Rough figures, taken from calculations and perturbed at random

[approximate HSE06] HfO2 (Pca21), Sc on Hf's site next to Ti on Hf's site (remark: the host may rearrange around Sc_Hf–Ti_Hf(+1); the host may rearrange around Sc_Hf–Ti_Hf(+2)): double donor level (2+/+) above Ev = 0.81 eV
[approximate HSE06] monoclinic ZrO2, complex of Hf at the Zr position and Cl at the O position (remark: Cl_O–Hf_Zr(+3) has rearranged away from the named sites; the host may rearrange around Cl_O–Hf_Zr(+3)): transition level (3+/+) above Ev = 0.21 eV
[approximate HSE06] AlN, Zr at the Al position: donor level (+/0) above Ev = 4.98 eV
[approximate HSE06] anatase TiO2 (I41/amd), Y on Ti's site next to a vacancy of O (remark: Y_Ti–v_O(+1) is lower with its parts further apart): double donor level (2+/+) above Ev = 0.51 eV
[approximate HSE06] GaP, complex of a H interstitial and Zn at the Ga position: transition level (0/2-) above Ev = 2.02 eV
[approximate HSE06] Si, substitutional Te impurity: donor level (+/0) above Ev = 1.07 eV
[approximate HSE06] 2H-WS2, complex of a W monovacancy and Ta at the W position (remark: Ta_W–v_W(-3) may not be converged): triple acceptor level (2-/3-) above Ev = 1.34 eV
[approximate HSE06] 4H-SiC (P63mc), vacancy of Si next to interstitial H (remark: v_Si–H_i(+1) can rearrange into a lower defect; v_Si–H_i can rearrange into a lower defect; at or just beyond a band edge in HSE06): donor level (+/0) above Ev = -0.07 eV